Estimates from a network trained on simulations for known or invented materials (not first-principles results)

a-SiO$_2$/(Gd,Lu)O$_x$/a-HfO$_2$ (Gd:Lu = 75:25 in the interlayer) | ML-r2SCAN (remark: a learned potential made the glass; this method failed a lab check; the HfO2 is largely crystalline) | threshold shift: -0.39 V
amorphous SiO$_2$/HfO$_2$ with a dipole layer of Ho oxide | ML-r2SCAN (remark: a learned potential made the glass; this method failed a lab check; the HfO2 is largely crystalline) | threshold shift: -0.34 V